Machine-learning estimates, not calculations

| formula | functional | remark | ideal work of separation [J m⁻²] |
|---|---|---|---|
| trigonal PtSe₂(0001)/trigonal Ti₃O(0001) junction | surrogate r2SCAN+rVV10 | - | 2.9 |
| rhombohedral AlF₃(101̄4)/monoclinic SrGa₄O₇(001) junction | surrogate r2SCAN+rVV10 | - | 1.6 |
| cubic YPt₃(110)/tetragonal CuInS₂(110) junction | surrogate r2SCAN+rVV10 | this method failed a lab check: work of separation | 2.4 |
| Ga(010) on BaO-ended BaZrO3(001) (cubic perovskite structure) | surrogate r2SCAN+rVV10 | this method failed a lab check: a work of adhesion's change between two substrates | 0.8 |
| Pm-3m PrB6(111) on Pbcn MgNb2O6(100) | surrogate r2SCAN+rVV10 | this method failed a lab check: work of separation | 1 |
| C2/m Sr2Ru3O10(10-1) on P4/mmm MnPd(001) | surrogate r2SCAN+rVV10 | - | 4.5 |
| orthorhombic Y₃Ge₅(001)/tetragonal Mo₂N(100) junction | surrogate r2SCAN+rVV10 | - | 3.1 |
| cubic TiRu(100)/tetragonal PtS(101) junction | surrogate r2SCAN+rVV10 | this method failed a lab check: work of separation | 3.8 |
| cubic Ir₂P(100)/hexagonal Ho(101̄0) junction | surrogate r2SCAN+rVV10 | - | 5.1 |
| cubic Ba₂MgWO₆(110)/rhombohedral RbLuO₂(0001) junction | surrogate r2SCAN+rVV10 | - | 0.4 |
| cubic LiZnP(110)/cubic SrF₂(110) junction | surrogate r2SCAN+rVV10 | - | 1 |
| Pt3Sn(111) on ZrSiO4(101) (zircon structure) | surrogate r2SCAN+rVV10 | this method failed a lab check: a work of adhesion's change between two substrates | 1.3 |
| orthorhombic TaNi₃(010)/orthorhombic PdGe(101) junction | surrogate r2SCAN+rVV10 | - | 3.8 |
| cubic NdCd(111)/orthorhombic BaSiO₃(001) junction | surrogate r2SCAN+rVV10 | this method failed a lab check: work of separation | 1.1 |
| monoclinic BaBiO₃(111)/cubic RuTe₂(110) junction | surrogate r2SCAN+rVV10 | - | 1.5 |
| Pnma Ru4Si3(001) on Pmc21 AlGaN2(100) [wurtzite (11-20)] | surrogate r2SCAN+rVV10 | this method failed a lab check: work of separation | 2.3 |